A fitted model's guesses for real and hypothetical materials (not calculations):

ML-r²SCAN+U gives Mo<sub>2</sub>GaInO<sub>8</sub> in P-3m1 (300 K) an isotopically pure lattice thermal conductivity of 1.07 W/(m K).